In place of calculations or measurements, all entries below give a machine-learned model's estimate of what the named method would yield. Some random noise has been added.

In this work, the work of separation (relaxed, with the impurity staying on whichever surface gives the lower energy) for Tl (0001)/MoSi$_{2}$ (101) with B at 13.8 atoms per nm² between film and substrate (remark: not checked against measurements) at the estimated r2SCAN level is 0.5 J/m².
Method: estimated HSE06; property: binding energy of the added interstitial; structure: interstitial vanadium attached to a monovacancy with four In substituted in its first shell in Si (remark: all defects neutral); value: about 1.47 eV.
For one Sb atom in place of a host Si atom at the plane of contact between V$_{3}$Ge and SiGe (001) (remark: an idealized interface), the segregation energy (dopant energy at the best interface site minus that inside the semiconductor) expected from estimated r2SCAN is -1.63 eV.
As for the La$_{0.8}$Si$_{0.2}$O$_{1.6}$/Si (001) interface with interstitial Pd (remark: an idealized interface; a learned potential made the glass), the segregation energy (dopant energy at the best interface site minus that inside the semiconductor) with estimated r2SCAN comes out at 0.1 eV.
For a system consisting of a film of Au (111) on VSi$_{2}$ (0001) with 1.3e15 Si atoms per square centimetre at the interface (remark: this method has passed no lab check, and failed one on pairs that react), the estimated r2SCAN+rVV10 relaxed adhesion energy (work per area to split the interface, minimized over which surface keeps the impurity) is about 1.9 J/m².
Note on the Pb (111)/MgO (110) stack with 6.7 atoms/nm² of O between the layers (remark: not checked against measurements): work of separation (relaxed separated slabs minus the joined interface, per unit area, with the impurity on its preferred side) with estimated r2SCAN is about 0.9 J/m².
What does estimated r2SCAN give for the segregation energy (minimum dopant energy over interface sites minus its energy within the semiconductor) of an interface between Sc$_{0.6}$La$_{0.4}$O$_{1.5}$ and Si (001) containing an interstitial Mo atom (remark: an idealized interface; a learned potential made the glass)? 0.2 eV.
